## monoclinic La2O3 in P2_1/m, monoclinic
ML-r2SCAN+rVV10 results
formation energy: -3.70 eV per atom

## trigonal SrIrV2O8 in P-3m1, trigonal, (0001)-oriented surface
ML-RPBE results
adsorption energy of N by RPBE: 2.68 eV

## amorphous SiO2/HfO2 stack with an oxide layer whose cations are 50% lithium and 50% thulium
ML-r2SCAN results
remark: a learned potential made the glass; this method failed a lab check; the HfO2 is largely crystalline
threshold shift: -0.640 V

## LiF (100)/HoN (100) heterojunction
ML-r2SCAN+rVV10 with HSE06 band edges results
remark: 4f levels left out
valence offset (film less substrate): -5.98 eV

## monoclinic In2W2O7(SO3)2·H2O in C2/c, monoclinic
ML-r2SCAN results
estimated band gap: 4.12 eV

## K0.5Ag0.5NbO3/SrSnO3 on PbZr0.25Ti0.75O3(001)
an ML model of a dielectric-dependent hybrid with spin–orbit coupling results
remark: this method failed a lab check
electron barrier from the first layer into the second: 0.80 eV

## Sr2Mo3Se8 in P63mc, (10-10) surface
ML-r2SCAN results
surface energy: 0.51 J/m²

## PbF2 (111)/CoAl (110) interface
ML-r2SCAN+rVV10 results
remark: this method failed a lab check
work of separation: 0.82 J/m²

## Hf2Te (001)/AgGaTe2 (110)
ML-r2SCAN+rVV10 results
remark: this method failed a lab check
work of separation: 0.77 J/m²

## ZnY2S4 in Pnma
ML-r2SCAN results
bulk modulus: 70 GPa

## tetragonal NdPaO4 in I4_1/amd, tetragonal, (112)-oriented surface
an ML model of the study of adsorption in HSE06+D4 (starting from r2SCAN's structures) results
adsorption energy of H by HSE06+D4: 0.46 eV

## WS2 monolayer/In (101)
ML-r2SCAN+rVV10 results
unrelaxed work of separation: 0.40 J/m²